crystal; space group; theory; λ_dip (reflectance) [nm]
MgAg2In2; Pmmn; ML-r²SCAN; 632
tetragonal Pt3 Se1 Zr1; I4mm; ML-r²SCAN; 594
La2Sc15Zn3Cr; P4/mmm; ML-r²SCAN; 463
hexagonal Al2 Ni1 Sc6; P-62m; ML-r²SCAN; 529
V6AuSi; Pm-3; ML-r²SCAN; 467
monoclinic Au1 Pr2 Pt4 Sn6; C2/m; ML-r²SCAN; 546
hexagonal Ni1 Si1 Ti1; P-62m; ML-r²SCAN; 514
tetragonal In1 Pt5 V1; P4/mmm; ML-r²SCAN; 596
CaNbAl11; C2/m; ML-r²SCAN; 559
tetragonal Ir8 La1 Tl8 Y7; P-42m; ML-r²SCAN; 472
SrLa10Co6Ag4; I4/mmm; ML-r²SCAN; 508
tetragonal As1 La1 Li1 Rh1; P4/nmm; ML-r²SCAN; 509